Surrogate-model predictions

When the (C_{Ge} + In_{Ge}) complex in argutite (germanium dioxide) is calculated with ML-HSE06 (remark: shallow levels aren't counted), the transition level above valence band (0/-1) is 0.86 eV. We ran estimated HSE06 on the (Fᵢ + Nᵢ) complex in m-hafnium oxide (remark: shallow levels aren't counted) and found that its transition level above valence band (+1/0) is 2.24 eV. When the (F_{S} + In_{Mo}) complex in 2H-molybdenum disulfide (space group P6₃/mmc) is calculated with estimated HSE06 (remark: shallow levels aren't counted), the transition level above valence band (-1/-2) is 1.32 eV. We ran surrogate HSE06 on the (Cuᵢ + Mnᵢ) complex in alpha-alumina (remark: shallow levels aren't counted) and found that its transition level above valence band (-1/-2) is 7.72 eV. We ran ML-predicted HSE06 on the (In_{Si} + Zr_{Si}) complex in beta-silicon nitride (remark: shallow levels aren't counted) and found that its transition level above valence band (-2/-3) is 5.43 eV. When the (Al_{In} + P_{O}) complex in bixbyite indium oxide (space group Ia-3) is calculated with ML-HSE06 (remark: shallow levels aren't counted), the transition level above valence band (+3/+1) is 1.92 eV. When the (Mn_{Si} + V_{Si}) complex in 4H-silicon carbide (space group P6₃mc) is calculated with surrogate HSE06 (remark: shallow levels aren't counted), the transition level above valence band (-3/-4) is 3.12 eV. When Ga on La's site next to Y on La's site in hexagonal La2O3 (space group P-3m1) is calculated with ML-predicted HSE06 (remark: shallow levels aren't counted), the transition level above valence band (0/-2) is 4.37 eV. When the (Lu_{Zr} + P_{O}) complex in zircon-type ZrSiO₄ is calculated with ML-estimated HSE06 (remark: shallow levels aren't counted), the transition level above valence band (+6/+4) is 0.06 eV. We ran ML-HSE06 on the (Co_{C} + N_{C}) complex in cubic diamond (carbon) (remark: shallow levels aren't counted) and found that its transition level above valence band (0/-1) is 4.35 eV. We ran estimated HSE06 on Sc on Hf's site next to a vacancy of Zr in HfZrO4 (space group Pc) (an ordered alloy) (remark: shallow levels aren't counted) and found that its transition level above valence band (0/-1) is 1.11 eV. We ran ML-predicted HSE06 on the (Re_{Si} + Liᵢ) complex in α-quartz silica (remark: shallow levels aren't counted) and found that its transition level above valence band (+4/+3) is 0.27 eV. When the (Cᵢ + Fᵢ) complex in zinc-blende SiGe (modeled as an ordered alloy) is calculated with ML-HSE06 (remark: shallow levels aren't counted), the transition level above valence band (+1/0) is 0.4 eV. When the (Ca_{Al} + Te_{N}) complex in aluminum nitride is calculated with estimated HSE06 (remark: shallow levels aren't counted), the transition level above valence band (+3/+2) is 0.58 eV. When Ta on Ti's site next to Y on Ti's site in rutile TiO2 (space group P42/mnm) is calculated with ML-estimated HSE06 (remark: shallow levels aren't counted), the transition level above valence band (0/-1) is 3.17 eV. When interstitial Na next to interstitial vanadium (V, which isn't a vacancy) in zinc-blende GaAs (space group F-43m) is calculated with ML-HSE06 (remark: shallow levels aren't counted), the transition level above valence band (+3/+2) is 0.09 eV.